Surrogate-model predictions

* monoclinic HfO2 (No. 14), Lu replacing Hf paired with Re replacing Hf (Lu_{Hf}–Re_{Hf}): ML-hybrid DFT (HSE06) binding energy (positive if they attract) (Lu_Hf(-1) + Re_Hf(+1) → Lu_Hf–Re_Hf(0)) 0.31 eV
* 4H-SiC (No. 186), Ge replacing Si paired with Te replacing Si (Ge_{Si}–Te_{Si}): surrogate hybrid DFT (HSE06) binding energy (positive if they attract) (Ge_Si(0) + Te_Si(0) → Ge_Si–Te_Si(0)) -0.05 eV
* GaN, C replacing Ga paired with Y replacing Ga (C_{Ga}–Y_{Ga}): estimated hybrid DFT (HSE06) binding energy (positive if they attract) (C_Ga(+1) + Y_Ga(0) → C_Ga–Y_Ga(+1)) 0.6 eV
* Si, interstitial C atom paired with a native Si interstitial (C_{i}–Si_{i}): ML-hybrid DFT (HSE06) binding energy (positive if they attract) (C_i(0) + Si_i(+1) → C_i–Si_i(+1)) 3.22 eV
* monoclinic ZrO2 (P21/c), vacancy of O next to interstitial N: estimated hybrid DFT (HSE06) binding energy (positive if they attract) (v_O(+2) + N_i(-1) → v_O–N_i(+1)) 2.09 eV